Estimates for ideal, clean interfaces

Crystal  Method  Remark  Result
Nb3Te4(10-10) (P63/m)/NbGa3(001) (I4/mmm) stack  estimated r²SCAN+rVV10  -  ideal work of separation (W_sep) 1.45 J/m²
R-3m KLaS2(10-11) on Fm-3m KF(100)  estimated r²SCAN+rVV10  -  ideal work of separation (W_sep) 0.31 J/m²
titanium dioxide (112) (I41/amd)/Cu3VS4(100) (P-43m) stack  estimated r²SCAN+rVV10  -  ideal work of separation (W_sep) 0.55 J/m²
neodymium monotelluride (100) (Fm-3m)/barium sulfide (100) (Fm-3m) stack  estimated r²SCAN+rVV10  this method failed a lab check: work of separation  ideal work of separation (W_sep) 0.89 J/m²
CoSn(20-21) (P6/mmm)/VNi3(101) (I4/mmm) stack  estimated r²SCAN+rVV10  -  ideal work of separation (W_sep) 3.93 J/m²
Y5Si3(0001) (P63/mcm)/potassium lanthanum sulfide (0001) (R-3m) stack  estimated r²SCAN+rVV10  this method failed a lab check: work of separation  ideal work of separation (W_sep) 1.05 J/m²
Ir3Si(001) (I4/mcm)/LiPb(11-20) (R-3m) stack  estimated r²SCAN+rVV10  -  ideal work of separation (W_sep) 2.82 J/m²
I4/mmm Pt2Si(101) on P312 SrGeTeO6(11-20)  estimated r²SCAN+rVV10  this method failed a lab check: work of separation  ideal work of separation (W_sep) 1.5 J/m²
vanadium dihydride (111) (Fm-3m)/magnesium bromide (0001) (P-3m1) stack  estimated r²SCAN+rVV10  this method failed a lab check: work of separation  ideal work of separation (W_sep) 0.2 J/m²
Pt2Ge3(100) (Pnma)/platinum(II) sulfide (100) (P42/mmc) stack  estimated r²SCAN+rVV10  this method failed a lab check: work of separation  ideal work of separation (W_sep) 2.67 J/m²
NbGa3(001) (I4/mmm)/Nb5N6(10-10) (P63/mcm) stack  estimated r²SCAN+rVV10  -  ideal work of separation (W_sep) 3.38 J/m²
molybdenum(110) (Im-3m)/barium carbonate (001) (Pnma) stack  estimated r²SCAN+rVV10  this method failed a lab check: work of separation  ideal work of separation (W_sep) 0.45 J/m²
Pnma Ir2Si(001) on Pnma SrNbO3(010)  estimated r²SCAN+rVV10  -  ideal work of separation (W_sep) 2.67 J/m²
strontium zirconate (010) (Pnma)/magnesium stannide (111) (Fm-3m) stack  estimated r²SCAN+rVV10  -  ideal work of separation (W_sep) 1.24 J/m²
RbHoSe2(10-14) (R-3m)/OsAl2(110) (I4/mmm) stack  estimated r²SCAN+rVV10  -  ideal work of separation (W_sep) 1.09 J/m²
magnesium antimonate (100) (P42/mnm)/NaInSe2(10-14) (R-3m) stack  estimated r²SCAN+rVV10  -  ideal work of separation (W_sep) 0.45 J/m²
cobalt aluminide (110) on top of zircon-structured scandium phosphate (100)  estimated r²SCAN+rVV10  this method failed a lab check: a work of adhesion's change between two substrates  separation work 0.62 J/m²
disilicon dinitride oxide (110) (Cmc21)/zinc silicon nitride (010) (Pna21) stack  estimated r²SCAN+rVV10  -  ideal work of separation (W_sep) 3.81 J/m²
YZn(100) (Pm-3m)/tin sesquisulfide (001) (Pnma) stack  estimated r²SCAN+rVV10  this method failed a lab check: work of separation  ideal work of separation (W_sep) 3.82 J/m²
Ta3B2(111) (P4/mbm)/RbHoO2(10-11) (R-3m) stack  estimated r²SCAN+rVV10  this method failed a lab check: work of separation  ideal work of separation (W_sep) 1.75 J/m²
calcium sulfide (100) (Fm-3m)/neodymium scandate (101) (Pnma) stack  estimated r²SCAN+rVV10  -  ideal work of separation (W_sep) 1.28 J/m²
HoRh(110) (Pm-3m)/copper dialuminide (110) (I4/mcm) stack  estimated r²SCAN+rVV10  -  ideal work of separation (W_sep) 2.92 J/m²
vanadium aluminum carbide (0001) (P63/mmc)/KAgO(101) (I4/mmm) stack  estimated r²SCAN+rVV10  this method failed a lab check: work of separation  ideal work of separation (W_sep) 2.56 J/m²
TaIr3(110) (Pm-3m)/indium monotelluride (111) (Fm-3m) stack  estimated r²SCAN+rVV10  -  ideal work of separation (W_sep) 2.73 J/m²